Calculated results with some random noise added

## m-hafnium dioxide, barium–copper complex (Ba_Hf–Cu_i)
approximate HSE06 results
remark: the host may rearrange around Ba_Hf(0)
binding energy E_b for (Ba_Hf–Cu_i)^{+2} from Ba_Hf^{0} + Cu_i^{+2} (energy released on pairing): 0.08 eV

## alpha-aluminium oxide (space group R-3c), carbon–oxygen complex (C_Al–O_i)
approximate HSE06 results
remark: the host may rearrange around C_Al–O_i(+3)
(+3/+2) thermodynamic transition level above the valence band edge: 0.18 eV

## 4H-SiC (space group P63mc), P on Si's site next to a vacancy of C
approximate HSE06 results
(+3/+2) thermodynamic transition level above the valence band edge: 0.45 eV